Surrogate-model predictions for real and hypothetical materials (not calculations)

The (20-1) surface of Zn3In2Se6 in Cm was studied in ML-r²SCAN+rVV10, where its ionization energy equals 5.86 eV.
amorphous (Ta2O5)0.361(SiO2)0.639 was studied in ML-HSE06 hybrid DFT (remark: a learned potential made the glass), where its estimated gap with tail states equals 5.03 eV.
a film of vanadium (110) on BaO-ended barium titanate (001) was studied in ML-r²SCAN+rVV10 (remark: this method failed a lab check), where its work of separation equals 1.26 J/m².
Te migration by the vacancy mechanism in NiIn2Te4 in Fd-3m (path: the easiest) was studied in ML-r²SCAN on a learned potential's paths, where its migration barrier equals 0.88 eV.
4H-SiC (000-1) contacted by Au3In was studied in ML-r²SCAN with HSE06 band edges (remark: this method failed a lab check), where its electron barrier equals 2.26 eV.
Within ML-r²SCAN+rVV10 with HSE06 band edges, palladium silicide (10-10) [P-62m] on a Sr3SiO (010) [Pnma] substrate (remark: this method failed a lab check) is found to have an electron barrier of 0.93 eV.
amorphous Al64Ti36 oxide was studied in ML-r2SCAN meta-GGA (remark: a learned potential made the glass), where its static dielectric constant equals 14.5.
Within ML-r²SCAN+U on a learned potential's paths, vacancy-mediated manganese self-diffusion in triclinic Mn3Si4O12 in P-1 (ion charge: 2, path: the easiest) is found to have a migration barrier of 1.62 eV.
amorphous Mo45Y23Si32 (at.%) was studied in ML-r2SCAN meta-GGA (remark: a learned potential made the glass), where its density equals 6.48 g/cm³.
Nb on Zr's site in La2Zr2O7 in C2/m was studied in ML-r²SCAN with HSE06 band edges (remark: further charges may be stable), where its transition level above valence band (+1/0) equals 4.56 eV.
amorphous (HfO2)0.627(Ta2O5)0.139(ZrO2)0.169(Ga2O3)0.066 was studied in ML-r²SCAN+rVV10 (remark: a learned potential made the glass), where its density equals 8.17 g/cm³.
Within ML-RPBE, a (010)-oriented triclinic Ga3FeCa8O9N3 surface in P1 is found to have an adsorption energy of CO by RPBE of -0.87 eV.